# Machine-learning estimates for possibly hypothetical materials

According to ML-r2SCAN+rVV10, In(110)/MnTe(10-10) (remark: this method failed a lab check) has a work of separation of 0.5 J/m². According to ML-r2SCAN+rVV10, I41/amd YSi2(103) on P4/mmm FePt(001) (remark: this method failed a lab check) has a work of separation of 3.8 J/m².